formula	symmetry	method	gap slope with pressure [meV/GPa]
Li10Zr3Te9Ru2S6	P1, No. 1	ML-r²SCAN	-18